Estimated by a model fitted to DFT

| Formula | Symmetry | System | Theory | Remark | Result |
|---|---|---|---|---|---|
| monoclinic HfO2 | - | single Cr interstitial as a nearest neighbour of the Ta-on-Hf substitution | ML-estimated HSE06 | shallow levels aren't counted | energy of the +1/0 transition above the valence band top 4.29 eV |
| monoclinic ZrO2 | - | nearest-neighbour pair of the As_O substitutional defect and Hf at a site normally held by Zr | ML-HSE06 | - | binding energy when E_F lies at the conduction band's bottom 0.02 eV |
| wurtzite AlN | - | vacancy-assisted Mn on Al sites (with V_Al) carrying total charge -1 | ML-HSE06 | - | rate-limiting migration barrier 2.99 eV |
| α-Al2O3 | R-3c | interstitial chromium beside a Lu_Al substitution | ML-HSE06 | shallow levels aren't counted | thermodynamic charge transition level (0/-1) from the valence band 7.26 eV |
| silicon | - | Se on Si's site next to interstitial H | ML-HSE06 | - | complex binding energy for total charge 0 1.42 eV |
| α-quartz SiO2 | - | Na replacing a Si atom next to a H_i interstitial | ML-HSE06 | shallow levels aren't counted | -1/-2 thermodynamic level (from VBM) 3.63 eV |
| 3C-SiC | - | Fe_C substitution next to interstitial N | ML-predicted HSE06 | - | binding energy (positive if they attract) (Fe_C(+1) + N_i(0) → Fe_C–N_i(+1)) 1.57 eV |
| wurtzite GaN | P63mc | Hf_Ga-Zn_Ga pair | ML-HSE06 | - | charge-neutral pair binding energy 3.43 eV |
| cubic BN | - | single Cl atom replacing N and the Re_B substitutional defect side by side | estimated HSE06 | - | binding energy (positive if they attract) (Cl_N(+1) + Re_B(0) → Cl_N–Re_B(+1)) 2.63 eV |